Estimated by a model fitted to DFT

We ran ML-predicted HSE06 on N on O's site next to Si on O's site in monoclinic HfO2 (space group P21/c) and found that its pairing energy (EF = Ev + Eg/2, > 0 is attractive) is 2.5 eV.
When the rhenium–oxygen complex (Re_Si–Oᵢ) in α-quartz SiO₂ is calculated with estimated HSE06, the pairing energy (neutral defects, > 0 is attractive) is 3.84 eV.
When diffusion of interstitial carbon in tetragonal ZrO₂ (q=0) is calculated with ML-r2SCAN, the migration barrier is 1.75 eV.
We ran ML-predicted HSE06 on the molybdenum–nitrogen complex (Mo_Ga–N_O) in beta-Ga₂O₃ and found that its pairing energy (Mo_Ga²⁺ + N_O⁰ -> (Mo_Ga–N_O)²⁺, > 0 is attractive) is 1.14 eV.